# Surrogate-model predictions for known or invented materials (not first-principles results)

When InZr5Hf5SiN7 (P-6m2, #187) is calculated with ML-DFT (r2SCAN), the interband contribution to ε_2 at 0.5 eV is 62.
When BaCu3In2 (Cmcm) is calculated with ML-DFT (r2SCAN), the interband contribution to ε_2 at 0.5 eV is 75.